Compound	Space group	Theory	Binding energy of the electron polaron [meV]
BaI$_{2}$O$_{6}$	C2/m	ML-DFT-r2SCAN	183
K2ZrO3	Pnma	ML-DFT-r2SCAN	148
K2SiO3	Cmc21	ML-DFT-r2SCAN	159
Al4SiO8	C2/m	ML-DFT-r2SCAN	178
ordered Ba$_{0.6}$Sr$_{0.4}$SnO$_{3}$	Pnma	ML-DFT-r2SCAN	89
Tl$_{2}$Sn$_{2}$Se$_{3}$	C2/c	ML-r2SCAN+rVV10 and r2SCAN	13
Ag$_{5}$(NO$_{4}$)Se	P2/c	ML-DFT-r2SCAN	31
Sr$_{7}$MgPd$_{2}$Se$_{12}$	R32	ML-DFT-r2SCAN	38
Cu2ZrSeS2	C2/m	ML-DFT-r2SCAN	21
Ba2La2O5	Cmc21	ML-DFT-r2SCAN	156
KErMg$_{2}$Al$_{4}$Te$_{10}$	P4mm	ML-r2SCAN+rVV10 and r2SCAN	24
BaSrNF	R3m	ML-DFT-r2SCAN	102
TaAl$_{4}$Ag$_{3}$Te$_{3}$Se$_{5}$	P$\bar{1}$	ML-r2SCAN+rVV10 and r2SCAN	20
ordered Cd$_{0.5}$Zn$_{0.5}$Te$_{0.75}$S$_{0.25}$	C2	ML-r2SCAN+rVV10 and r2SCAN	8
Ba$_{3}$Al$_{2}$P$_{4}$	C2/c	ML-DFT-r2SCAN	45
Ge$_{2}$Sb$_{2}$Se$_{7}$	Pmmn	ML-r2SCAN+rVV10 and r2SCAN	18
InSiF7	P21	ML-DFT-r2SCAN	218
Li$_{8}$Mg$_{5}$Al$_{6}$Sn$_{3}$N$_{16}$	P1	ML-DFT-r2SCAN	79
RbLuF$_{4}$	Pnma	ML-DFT-r2SCAN	189
Ga$_{2}$Se$_{2}$S	Imm2	ML-r2SCAN+rVV10 and r2SCAN	17
Na18Li27N5O15	Pm-3m	ML-DFT-r2SCAN	129
Ge2IF3	C2221	ML-DFT-r2SCAN	102
HgZn$_{2}$Se$_{3}$	Cc	ML-r2SCAN+rVV10 and r2SCAN	7
SrBVO$_{5}$	P3$_{1}$21	ML-DFT-r2SCAN	354
K2LiAsO4	Cmc21	ML-DFT-r2SCAN	155
SrAlIO$_{6}$	Pmmn	ML-DFT-r2SCAN	160
Li7MgI2Cl3O8	F222	ML-r2SCAN+rVV10 and r2SCAN	236
Ge3PS4F3	R3	ML-DFT-r2SCAN	110
SrAg$_{2}$S$_{2}$	P$\bar{3}$m1	ML-DFT-r2SCAN	26
HgPAsO$_{6}$	I$\bar{4}$m2	ML-DFT-r2SCAN	97
ZnGa$_{2}$TeS$_{3}$	P1	ML-r2SCAN+rVV10 and r2SCAN	18
CaAg$_{2}$SiS$_{4}$	I222	ML-DFT-r2SCAN	33